Estimates for ideal, clean interfaces

| Compound | Functional | Remark | Result |
|---|---|---|---|
| HfB2(10-11)/Sb(0001) interface | estimated r2SCAN+rVV10 | - | work of interfacial separation 1.2 J/m2 |
| Cu2ZnSnS4(001)/SmSF(001) interface | estimated r2SCAN+rVV10 | - | work of interfacial separation 0.7 J/m2 |
| Cr(110)/Co2Si-type Ni2Si(101) | estimated r2SCAN+rVV10 | this method has passed no lab check, and failed one on pairs that react | work of separation (WoS) 4.3 J/m2 |
| CdP2(100)/GdAlO3(100) interface | estimated r2SCAN+rVV10 | - | work of interfacial separation 0.9 J/m2 |
| Pm-3m YbPd(110) on F-43m ZnSe(100) | estimated r2SCAN+rVV10 | this method failed a lab check: work of separation | work of interfacial separation 1.6 J/m2 |
| TiPtGe(100)/SiSe2(010) interface | estimated r2SCAN+rVV10 | - | work of interfacial separation 1.2 J/m2 |
| NiSi(111)/Sb(0001) interface | estimated r2SCAN+rVV10 | - | work of interfacial separation 1.4 J/m2 |
| MgAu(110)/CdF2(110) interface | estimated r2SCAN+rVV10 | this method failed a lab check: work of separation | work of interfacial separation 1.5 J/m2 |
| P63/mmc Ti(10-11) on P63/mmc Os(0001) | estimated r2SCAN+rVV10 | - | work of interfacial separation 5.9 J/m2 |
| P6/mmm CoSn(10-10) on Fd-3m Ge(100) | estimated r2SCAN+rVV10 | this method failed a lab check: work of separation | work of interfacial separation 2.9 J/m2 |
| Ni(110)/Mo3Al2C(110) interface | estimated r2SCAN+rVV10 | - | work of interfacial separation 4.6 J/m2 |
| P42/mnm MoO2(101) on C2/m AlNbO4(20-1) | estimated r2SCAN+rVV10 | this method failed a lab check: work of separation | work of interfacial separation 1.1 J/m2 |
| YMg(100)/Ba2NF(10-14) interface | estimated r2SCAN+rVV10 | this method failed a lab check: work of separation | work of interfacial separation 1 J/m2 |
| RuAl(111)/Nb3Ge(111) interface | estimated r2SCAN+rVV10 | - | work of interfacial separation 6.3 J/m2 |
| Ru5Si3(110)/BeTe(110) interface | estimated r2SCAN+rVV10 | this method failed a lab check: work of separation | work of interfacial separation 1.9 J/m2 |
| PtCoO2(0001)/RbF(100) interface | estimated r2SCAN+rVV10 | this method failed a lab check: work of separation | work of interfacial separation 0.8 J/m2 |